Estimates, from a fitted model

For each compound: ML-estimated band gap [eV]; ML-estimated bulk modulus [GPa]; ML-estimated Debye temperature Θ_D [kelvin]; ML-estimated static dielectric constant ε_s
BeCN2 4.99 109 717 6.1
Cl16Gd2MoSe3 2.31 14.4 162 6.1
Fd-3m CdO4Y2 4.25 138 398 12.5
lanthanum copper silver telluride (LaCu0.288Ag0.112Te2) (Pbcm) 0.73 52 210 20.7
aluminum mercury oxide (Al2HgO4) 3.63 178 406 10.5
zinc mercury sulfide (Zn0.9Hg0.1S) 2.86 75 308 9.1
GeTe0.86Se0.14 0.64 37.1 214 103
CaAgAs0.25Sb0.75 0.51 58 244 20.0
KYO2 6.05 85 463 11.9
Cmme Cd7O12Sb2 2.68 148 358 15.0
BiB3 1.20 91 353 13.1
yttrium telluride (Y2Te3) 1.15 39.1 207 16.8
Cs2PdI5.72Br0.28 1.10 12.9 102 8.8
cesium tantalum sulfide (CsTaS3) 1.15 24.0 171 30.2
Tb0.98Sm0.02In2BrO4 3.30 102 319 13.1
potassium zinc iron oxide (K2Zn9Fe6O19) 2.13 129 440 12.8
Cd7As10 0.66 54 211 22.1
chromium mercury cadmium selenide (Cr2Hg0.3Cd0.7Se4) 1.01 78 219 12.9
Cd3As1.8P0.2 0.17 57 190 21.9
Te0.28S0.72 1.97 14.4 174 13.1
magnesium strontium tin phosphide (MgSrSn2P4) 1.52 53 297 13.9
Sc1.85Sr0.15P3N7 3.87 155 735 13.6
CeCdPO 1.21 86 298 23.5
LiSb0.75B0.25Se2 1.28 27.9 192 24.4
neodymium lanthanum holmium sulfide (Nd0.01La0.99Ho3S6) 2.29 77 282 17.9
barium cadmium oxide (Ba0.39Cd0.61O) 2.76 99 314 23.6
Bi1.5Sb0.5Te3 0.15 37.3 161 148
Pnma AsNaS4Sr 2.80 28.3 245 10.3
Fm-3m Al0.15Ga0.85O 3.68 129 433 8.8
BaCu2Ge0.8Si0.2Se4 1.96 51 237 11.6
GeSc2Se7Sr2 1.68 46.7 240 14.8
magnesium cadmium zinc selenide (MgCd2Zn2Se5) 2.49 56 220 8.9